Surrogate-model predictions

Calculations on Lu substituting for Hf next to substitutional Sn on the Hf sublattice in polar orthorhombic HfO2 with ML-predicted HSE06 yield a binding energy associated with Lu_Hf(-1) + Sn_Hf(0) → Lu_Hf–Sn_Hf(-1) of 0.06 eV.

With ML-predicted HSE06, we obtain for a nearest-neighbor pair of Li substituting for Si and C at a Si site in 4H-SiC a binding energy associated with C_Si(0) + Li_Si(-2) → C_Si–Li_Si(-2) of 0.42 eV.

Calculations on Be substituting for Al adjacent to the Na_i defect in α-Al2O3 with estimated HSE06 (remark: shallow levels aren't counted) yield a +2/+1 thermodynamic level (from VBM) of 0.44 eV.